{"compound": "Sr3Co5Ni7Sn4", "space_group": "P-3m1, No. 164", "method": "ML-r2SCAN meta-GGA", "R_min at the reflectivity dip [%]": 42.2}
{"compound": "Ba3SrCu3", "space_group": "I4/mmm, No. 139", "method": "ML-r2SCAN meta-GGA", "R_min at the reflectivity dip [%]": 37.1}
{"compound": "Sr2NiSbN", "space_group": "P4/mmm, No. 123", "method": "ML-r²SCAN+rVV10", "R_min at the reflectivity dip [%]": 34.4}
{"compound": "Nd3P2Te", "space_group": "P-3m1", "method": "ML-r2SCAN meta-GGA", "R_min at the reflectivity dip [%]": 22.5}
{"compound": "Ba4In4CoNi3Ge4", "space_group": "Amm2, No. 38", "method": "ML-r2SCAN meta-GGA", "R_min at the reflectivity dip [%]": 41.8}
{"compound": "CaMg8TaSn3Ge3", "space_group": "P4/mmm, No. 123", "method": "ML-r2SCAN meta-GGA", "R_min at the reflectivity dip [%]": 46.6}
{"compound": "RbAl3SiNiIr", "space_group": "P4/nmm", "method": "ML-r2SCAN meta-GGA", "R_min at the reflectivity dip [%]": 37.0}
{"compound": "La2Y4Ni5B2P8", "space_group": "C2/m, No. 12", "method": "ML-r2SCAN meta-GGA", "R_min at the reflectivity dip [%]": 38.9}